Compound; Symmetry; System; Functional; Remark; Result
PtSnSe; Pca21; P on Se's site, in the growth that favours it most; ML-r2SCAN with HSE06 band edges; further charges may be stable; formation energy (E_F = E_g/2) 0.82 eV
non-crystalline Ag₀.₃₁Ga₀.₀₄Se₀.₆₅; -; -; ML-r2SCAN with HSE06's shift; "a learned potential made the glass; this method failed a lab check"; estimated Tauc gap 0.73 eV